Approximate values from a learned model for materials that may not exist (not first-principles results):

| formula | space group | system | theory | remark | result |
|---|---|---|---|---|---|
| hexagonal WSc | P$\bar{6}$m2, No. 187 | - | ML-DFT (r2SCAN) | - | bulk modulus B$_0$ 131 GPa |
| amorphous As41Te59 | - | - | ML-hybrid DFT (HSE06) | a learned potential made the glass | predicted bandgap without tail states 1.30 eV |
| cubic ScLa$_3$O$_6$ | Ia$\bar{3}$, No. 206 | O vacancy hopping, ion charge: -2, path: the easiest | ML-r2SCAN on a learned potential's paths | - | barrier height for migration 0.70 eV |
| cubic SnSr$_3$S$_4$ | I$\bar{4}$3m, No. 217 | Rh$_{S}$ center | an ML model of the study of a defect (r2SCAN, against HSE06's band edges, with one trapped carrier's self-interaction removed) | further charges may be stable | energy of formation of the defect with the Fermi energy at the gap centre, in the growth limit that favours it 2.85 eV |
| monoclinic SnRh$_2$Sb | P2$_1$/m, No. 11 | - | ML-DFT (r2SCAN) | without LO-TO splitting | highest Γ-point phonon frequency 231 1/cm |
| tetragonal ZrHfAl | P4/nmm, No. 129 | - | ML-DFT (r2SCAN) | - | bulk modulus B$_0$ 106 GPa |
| amorphous Si52Al48 oxynitride with 32% N | - | - | ML-DFT (r2SCAN) | a learned potential made the glass | formation energy E$_f$ -2.33 eV per atom |
| 1L phosphorene contacted by Ca$_2$N | - | - | ML-r2SCAN+rVV10 with HSE06 band edges | this method failed a lab check | Schottky barrier to the conduction band 0.34 eV |
| 1L PtS$_2$ contacted by Cu(110) | - | - | ML-r2SCAN+rVV10 with HSE06 band edges | this method failed a lab check | Schottky barrier to the conduction band 0.99 eV |
| tetragonal In$_3$CoMn$_2$ (100) surface | P4/mmm, No. 123 | - | ML-DFT (r2SCAN) | - | work function φ 4.03 eV |
| In$_{0.25}$Ga$_{0.75}$As$_{0.1875}$Sb$_{0.8125}$–In$_x$Al$_{1-x}$As (x = 0.25) heterointerface on a (110) GaSb substrate | - | - | ML-HSE06 + SOC | this method failed a lab check | conduction band lineup (In$_{0.25}$Al$_{0.75}$As measured from In$_{0.25}$Ga$_{0.75}$As$_{0.1875}$Sb$_{0.8125}$) 0.03 eV |
| amorphous Si44Y40Sr16 oxide | - | - | ML-DFT (r2SCAN) | a learned potential made the glass | formation energy E$_f$ -3.38 eV per atom |
| Zn4H4O4F2 | C2/c | - | ML-hybrid DFT (HSE06) | - | predicted energy gap 4.28 eV |
| tetragonal Be$_2$GeSiP$_4$ (102) surface | I$\bar{4}$2m, No. 121 | - | ML-r2SCAN+rVV10 | - | VBM depth below vacuum 5.62 eV |
| largely disordered CuRe on amorphous HfO2 | - | - | ML-DFT (r2SCAN) | a learned potential made the glass; this method failed a lab check | effective work function (EWF) 4.20 eV |
| Ga$_2$O$_3$(010) (β-gallia type) with an Ag(001) overlayer | - | - | ML-r2SCAN+rVV10 with HSE06 band edges | - | Schottky barrier to the conduction band 1.41 eV |
| Al$_{0.1875}$Ga$_{0.8125}$As$_{0.125}$Sb$_{0.875}$–In$_{0.75}$Ga$_{0.25}$As$_{0.3125}$P$_{0.6875}$ heterointerface on a (001) InP substrate | - | - | ML-HSE06 + SOC | this method failed a lab check | conduction band lineup (In$_{0.75}$Ga$_{0.25}$As$_{0.3125}$P$_{0.6875}$ measured from Al$_{0.1875}$Ga$_{0.8125}$As$_{0.125}$Sb$_{0.875}$) -0.67 eV |
| monoclinic NbTaO$_2$N$_2$ (100) surface | P2$_1$, No. 4 | - | ML-DFT (r2SCAN) | - | VBM depth below vacuum 7.05 eV |
| hexagonal Ga$_3$NiY$_3$Si$_2$ | P$\bar{6}$2m, No. 189 | - | ML-DFT (r2SCAN) | - | formation energy -0.73 eV per atom |
| In$_x$Ga$_{1-x}$As (x = 0.1875)–In$_x$Ga$_{1-x}$As (x = 0.5) heterointerface on a (001) GaAs substrate | - | - | ML-HSE06 + SOC | this method failed a lab check | valence band lineup (In$_{0.1875}$Ga$_{0.8125}$As measured from In$_{0.5}$Ga$_{0.5}$As) -0.10 eV |
| orthorhombic ordered Sn$_{0.25}$Ge$_{0.75}$O$_2$ | Immm, No. 71 | Al$_{Ge}$ center, in the growth that favours it most | ML-r2SCAN with HSE06 band edges | further charges may be stable | formation energy ΔE$_f$ with the Fermi level at the center of the bandgap 0.67 eV |
| crystalline Cd on a-Al$_2$O$_3$, with 2 O/nm² at the interface | - | - | ML-DFT (r2SCAN) | a learned potential made the glass; this method failed a lab check | effective work function (EWF) 4.91 eV |
| Ba2MgZrS5 | Cmc21 | - | ML-DFT (r2SCAN) | - | electronic dielectric constant 5.62 |
| orthorhombic TiSc$_2$SrN$_4$ | Cmcm, No. 63 | - | ML-DFT (r2SCAN) | - | shear modulus of elasticity 91 GPa |
| In$_x$Al$_{1-x}$As (x = 0.9375)–GaAs$_{1-x}$Sb$_x$ (x = 0.875) heterointerface on a (110) InP substrate | - | - | ML-HSE06 + SOC | this method failed a lab check | conduction band lineup (GaAs$_{0.125}$Sb$_{0.875}$ measured from In$_{0.9375}$Al$_{0.0625}$As) 0.70 eV |
| film of a-Lu$_{0.6}$Pr$_{0.4}$O$_{1.5}$ on 4H-SiC | - | - | ML-r2SCAN with hybrid band edges | a learned potential made the glass; this method failed a lab check; 4f levels left out | CBO (barrier for electrons) -0.05 eV |
| ZrGa3Ag4SnOsAu3 | I-4m2 | - | ML-r2SCAN+rVV10 | - | formation energy -0.11 eV per atom |
| orthorhombic Zn$_3$GeS | Pnma, No. 62 | Va$_{Ge}$ center | ML-hybrid DFT (HSE06) | further charges may be stable | donor level (+/0) above E$_v$ 0.33 eV |
| Mg | P63/mmc | dilute Bi solute | ML-DFT (r2SCAN) | - | enthalpy of solution from the pure element -0.05 eV |
| cubic InZn$_2$O$_4$ | Fd$\bar{3}$m, No. 227 | - | ML-DFT (r2SCAN) | - | shear modulus of elasticity 32.2 GPa |
| tetragonal Al$_{10}$PdLa$_2$ (116) surface | I4/mmm, No. 139 | - | ML-DFT (r2SCAN) | - | work function φ 4.06 eV |
| GaLaO3 | C2/m | - | ML-DFT (r2SCAN) | - | ε$_∞$ (r2SCAN) 4.06 |